Rough figures, taken from calculations and perturbed at random

approximate DFT-HSE06 predicts that As on Ge's site next to Si on Ge's site in rutile GeO2 (P42/mnm) has an E_bind (E_F = E_v + E_g/2, positive = bound) of 0.09 eV.
approximate DFT-HSE06 predicts that a zinc–chlorine defect pair (Zn_Al–Cl_O) in alpha-Al2O3 (R-3c) has an E_bind (p-type limit, E_F = E_v, positive = bound) of 0.73 eV.
approximate DFT-HSE06 predicts that a potassium–boron defect pair (K_i–B_Si) in low quartz (SiO2) has an E_bind (E_F = E_v + E_g/2, positive = bound) of 1.53 eV.
approximate DFT-HSE06 predicts that F on O's site next to Ti on Zr's site in monoclinic ZrO2 (P21/c) has an E_bind (F_O (q = +1) + Ti_Zr (q = 0) -> (F_O–Ti_Zr) (q = +1), positive = bound) of -0.4 eV.
approximate DFT-HSE06 predicts that a phosphorus–aluminum defect pair (P_Si–Al_Si) in zircon-type ZrSiO4 has an E_bind (Al_Si (q = -1) + P_Si (q = +1) -> (Al_Si–P_Si) (q = 0), positive = bound) of 0.35 eV.
approximate DFT-HSE06 predicts that an indium–aluminum defect pair (In_Zn–Al_Zn) in zincite (ZnO) has an E_bind (E_F = E_v + E_g/2, positive = bound) of -0.54 eV.
approximate DFT-HSE06 gives a zirconium–fluorine defect pair (Zr_Hf–F_O) in ferroelectric orthorhombic HfO2 (remark: some electrons of F_O–Zr_Hf(-3) may be the host's own) an E_bind (n-type limit, E_F = E_c, positive = bound) of 1.49 eV.
approximate DFT-HSE06 gives a vacancy–fluorine defect pair (Vac_Mg–F_O) in rock salt MgO an E_bind (F_O (q = +1) + Vac_Mg (q = -2) -> (F_O–Vac_Mg) (q = -1), positive = bound) of 1.63 eV.
approximate DFT-HSE06 predicts that a bismuth–gold defect pair (Bi_Si–Au_Si) in diamond cubic Si (Fd-3m) has an E_bind (Au_Si (q = -1) + Bi_Si (q = +1) -> (Au_Si–Bi_Si) (q = 0), positive = bound) of 0.61 eV.
approximate DFT-HSE06 gives a nitrogen–nitrogen defect pair (N_O–N_O) in cubic Sc2O3 an E_bind (n-type limit, E_F = E_c, positive = bound) of -0.26 eV.
approximate DFT-HSE06 gives a vacancy–niobium defect pair (Vac_O–Nb_Sn) in cassiterite (SnO2) an E_bind (Nb_Sn (q = +1) + Vac_O (q = +2) -> (Nb_Sn–Vac_O) (q = +3), positive = bound) of -0.52 eV.
approximate DFT-HSE06 predicts that a silicon–aluminum defect pair (Si_N–Al_Si) in beta-Si3N4 (remark: Al_Si–Si_N(+4) may not be converged) has an E_bind (Al_Si (q = 0) + Si_N (q = +2) + 2 h⁺ -> (Al_Si–Si_N) (q = +4), positive = bound) of 3.51 eV.
approximate DFT-HSE06 gives silicon-site vanadium complexed with silicon-site scandium in 4H-SiC an E_bind (n-type limit, E_F = E_c, positive = bound) of -0.51 eV.
approximate DFT-HSE06 gives a vacancy–hafnium defect pair (Vac_In–Hf_In) in monoclinic ZnGaInO4 (P2/m) (an ordered alloy) (remark: Hf_In–v_In can rearrange into a lower defect; the host may rearrange around v_In(0)) an E_bind (neutral pair from neutral constituents, positive = bound) of 2.02 eV.
approximate DFT-HSE06 gives a vacancy–molybdenum defect pair (Vac_W–Mo_W) in 2H-WSe2 an E_bind (Mo_W (q = 0) + Vac_W (q = -2) -> (Mo_W–Vac_W) (q = -2), positive = bound) of -0.01 eV.
approximate DFT-HSE06 predicts that a vacancy–tellurium defect pair (Vac_Sb–Te_Sb) in GaSb-I (remark: Te_Sb–v_Sb(0) can rearrange into a lower defect; the host may rearrange around Te_Sb–v_Sb(0); Te_Sb–v_Sb can rearrange into a lower defect; v_Sb can rearrange into a lower defect) has an E_bind (neutral pair from neutral constituents, positive = bound) of 1.43 eV.